Rough figures, taken from calculations and perturbed at random

Formula	Space group	System	Functional	Remark	Result
monoclinic hafnium oxide	P2₁/c, no. 14	(V_O–Ca_Hf) defect complex	approximate HSE06 hybrid DFT	at or just beyond a band edge in HSE06	(2−/3−) CTL below the CBM 0.55 eV
monoclinic zirconia	-	(Si_Zr–La_Zr) defect complex	approximate HSE06 hybrid DFT	-	acceptor ionization energy (0/−) 1.07 eV